Machine-learning estimates, not calculations

- ZrO2 (P42/nmc), interstitial Mo atom with charge +3, tetragonal: ML-r2SCAN migration barrier 2.45 eV
- rhombohedral YOF, Sb(i) with charge +3: estimated HSE06 migration energy 1.97 eV
- orthorhombic YF3, diffusing Cd interstitials carrying total charge +2: estimated r2SCAN migration barrier 1.49 eV
- Mo (Im-3m), Mo-site B with an adjacent Mo vacancy, bcc: ML-r2SCAN migration barrier 1.46 eV